Learned estimates of DFT results for materials that may not exist (not calculations).

Within ML-r²SCAN on a learned potential's paths, vacancy-mediated nickel self-diffusion in La3NiInS7 (P63, no. 173) (ion charge: 2, path: the easiest) is found to have an E_mig of 1.01 eV.
Within ML-HSE06 on a learned potential's paths, vacancy-mediated sodium self-diffusion in KNaTa2O6 (R3, no. 146) (ion charge: 3, path: the easiest) is found to have an E_mig of 1.77 eV.